The numbers that follow are not calculations or measurements: all are machine-learned estimates of what the specified method would give. Some random noise has been added.

When NbCr2 on Si(001) with Fe at an interstitial site at the interface (remark: an idealized interface) is treated with ML-estimated r2SCAN, the interface segregation energy (lowest-energy interface site minus semiconductor bulk site) is -2.93 eV.
This section concerns one vanadium atom in an interstitial position as a nearest neighbour of interstitial Mn in orthorhombic Si2N2O, whose pair binding energy (energy of the isolated neutral defects minus that of the neutral pair) in ML-estimated HSE06 is 3.0 eV.
Within the ML-estimated r2SCAN approximation, the work of separation (relaxed, with the impurity staying on whichever surface gives the lower energy) for the interface between In(101) and tetragonal zirconia-type HfO2(001) containing H at a coverage of 0.86 ML (remark: not checked against measurements) takes the value 0.11 J/m2.
Modelling the Pt interstitial with Te occupying one S site as its nearest neighbour in zinc-blende ZnS with ML-estimated HSE06, one finds that the neutral complex binding energy is 0.0 eV.
As for the nearest-neighbour configuration of one Co atom in an interstitial position and the H interstitial in Si (Fd-3m) (remark: all defects neutral), the binding energy with ML-estimated HSE06 comes out at 1.8 eV.
This section concerns Si (Fd-3m) containing Ag at an interstitial site attached to the Mg4V cluster, whose incremental binding energy (separate cluster and interstitial minus the combined complex, all neutral) in ML-estimated HSE06 is about 3.37 eV.
For the best-site segregation energy (interface minus semiconductor interior) for Sc at an interstitial site at the interface between YSi and Ge(110) (remark: an idealized interface), the ML-estimated r2SCAN value is about -2.0 eV.
When the Fe-on-Zn substitution immediately neighbouring an extra C atom between lattice sites in zinc-blende ZnS (remark: all defects neutral) is treated with ML-estimated HSE06, the defect-pair binding energy is 4.38 eV.
Q: What is the ML-estimated r2SCAN film-substrate work of separation (including relaxation, with the impurity remaining on the surface where it is more stable) for the Ag(001)/Ru-ended RuSi(111) (caesium chloride structure) interface after the addition of Al at a coverage of 0.60 ML (remark: not checked against measurements)? A: 2.2 J/m2.
The value we adopt for the ML-estimated r2SCAN work of separation (relaxed, with the impurity staying on whichever surface gives the lower energy) of a film of Bi(0001) on B-ended HfB2(0001) (aluminium diboride structure) with 6.3 atoms/nm² of S at the interface (remark: not checked against measurements) is 0.3 J/m².
The ML-estimated HSE06 number for the neutral-pair binding energy (positive when the pair is more stable than its separate neutral parts) of the first-neighbour pair formed by Sb substituting for Be and As on the O sublattice in wurtzite BeO is 6.4 eV.
In this work, the segregation energy per atom (most stable interface position minus a position inside the semiconductor) for CuSe2 (relaxed from COD 4105298) on Ge(111) with In at a site normally held by Ge at the interface (remark: an idealized interface) at the ML-estimated r2SCAN level is -0.68 eV.
